{"compound": "Sr2In4B4Se7S7", "space_group": "Pcca", "method": "ML-r2SCAN", "formation energy per atom [eV/atom]": -0.86}
{"compound": "K2U2VS6", "space_group": "C2/m", "method": "ML-r²SCAN+rVV10", "formation energy per atom [eV/atom]": -1.66}
{"compound": "MgIrCuIn", "space_group": "F-43m", "method": "ML-r2SCAN", "formation energy per atom [eV/atom]": -0.23}
{"compound": "Sc5As2Sb2", "space_group": "Cmce", "method": "ML-r2SCAN", "formation energy per atom [eV/atom]": -1.22}
{"compound": "VRhBi", "space_group": "P4/nmm", "method": "ML-r²SCAN+rVV10", "formation energy per atom [eV/atom]": -0.18}
{"compound": "Bi2CrSbS6", "space_group": "R-3m", "method": "ML-r²SCAN+rVV10", "formation energy per atom [eV/atom]": -0.47}
{"compound": "TaBiO5", "space_group": "P4/n", "method": "ML-r²SCAN+U+rVV10", "formation energy per atom [eV/atom]": -1.98}
{"compound": "Al2Ni4SbP4", "space_group": "Pm", "method": "ML-r2SCAN", "formation energy per atom [eV/atom]": -0.45}